| Crystal | Space group | System | Functional | Result |
|---|---|---|---|---|
| Al1 Ga1 Sr1 Zn2 | Imm2 | - | ML-r2SCAN | shear modulus G 40.2 GPa |
| Rh3 Si2 Zr8 | C2/m | (100) surface plane | ML-r2SCAN | WF 3.69 eV |